According to ML-HSE06, magnesium incorporated on the gallium sublattice in Ga2O3 (C2/m, no. 12) (remark: further charges may be stable) has an acceptor ionization energy (0/-) of 0.79 eV.
According to ML-r2SCAN, C2Sr (C2/c, no. 15) has an αV/3 at 300 K of 14.7 ×10⁻⁶ K⁻¹.
According to ML-HSE06 + spin-orbit coupling, the AlGaN (Al fraction 0.5)/In0.1875Al0.5Ga0.3125N heterojunction, pseudomorphic on GaN(0001) (remark: this method failed a lab check) has a valence band offset (first layer relative to the second layer) of -0.21 eV.
At the ML-r2SCAN+rVV10 level, amorphous Hf72La23Si5 oxynitride with 29% N (remark: a learned potential made the glass) shows a volumetric mass density of 8.56 g/cm3.
According to ML-BEEF-vdW, on RPBE's structures, CoGaPt2(100) (Immm, no. 71) has a ΔE_CO* (BEEF-vdW) of -1.29 eV.
According to ML-r2SCAN+rVV10, O4Sr2Zr(111) (Pbam, no. 55) has an ionization energy of 4.39 eV.
At the ML-r2SCAN level, Na2S2O6·2H2O (Pnma, no. 62) shows an effective mass of electrons of 1.70 m0.
According to ML-HSE06, MgP2Rb2S6 (Pnnm, no. 58) has an optical permittivity ε_opt of 3.79.
At the ML-r2SCAN level, Al2Cs3O12Ta3 (P31m, no. 157) shows a predicted band gap Eg of 4.02 eV.
At the ML-r2SCAN level, amorphous SiO2/HfO2 with a mixed-oxide dipole layer (75% Al, 25% V) (remark: a learned potential made the glass; this method failed a lab check; the HfO2 is largely crystalline) shows a threshold voltage shift of 0.123 V.
According to an ML model of the study of a defect (r2SCAN, against HSE06's band edges), interstitial Ag in Ba4Ti3O10 (Fmm2) (remark: further charges may be stable) has an E_f(defect) at EF = (EV + EC)/2 for the most favorable chemical potentials of 4.27 eV.
At the ML-r2SCAN level, Be7N18Si4Zr6 (Ibam, no. 72) (remark: without LO-TO splitting) shows a maximum zone-center phonon frequency (no LO-TO splitting) of 1001 1/cm.
According to ML-r2SCAN, In3N4Zr6 (P-6m2, no. 187) has a G of 85 GPa.
At the ML-r2SCAN level, AlInK2S4 (P-1, no. 2) shows a bulk elastic modulus of 22.8 GPa.
At the ML-r2SCANh level, a neutral oxygen-site vacancy in Er2O14STe4 (P-1, no. 2) (O-rich conditions) shows a defect formation enthalpy ΔHf of 2.89 eV.
At the ML-r2SCAN+rVV10 with HSE06 band edges level, SiC(110) [F-43m] on orthorhombic Ca3SiO(001) shows a valence band offset (film relative to the substrate) of -1.80 eV.
At the ML-r2SCAN level, Ba5GeN2 (P-62c, no. 190) shows a bulk elastic modulus of 28.1 GPa.
At the ML-r2SCAN+rVV10 with HSE06 band edges level, an aluminum antisite on the zinc site in AlGeN3Zn (Cm, no. 8) (remark: further charges may be stable) shows a (+/0) defect level above the top of the valence band of 3.59 eV.
At the ML-r2SCAN+rVV10 with HSE06 band edges level, cubic CdSe(111)A on rhombohedral BiFeO3(11-20) shows a valence band offset (film relative to the substrate) of 1.13 eV.
According to ML-HSE06, B3HK2N4 (P21/c, no. 14) has a predicted band gap Eg of 3.75 eV.
At the ML-r2SCAN+rVV10 level, the cubic NiAl(110)/cubic LuNiSb(110) interface (remark: this method failed a lab check) shows an interfacial work of separation of 2.45 J/m^2.
According to ML-r2SCAN, Co3MnS4 (P-43m, no. 215) has a G of 26.7 GPa.
At the ML-r2SCAN level, Ag2SnGeTeSe3 (I212121) shows a predicted band gap Eg of 0.38 eV.
According to ML-r2SCAN, BaZn(MoO3)2 (P21/c) (remark: without LO-TO splitting) has a maximum zone-center phonon frequency (no LO-TO splitting) of 748 1/cm.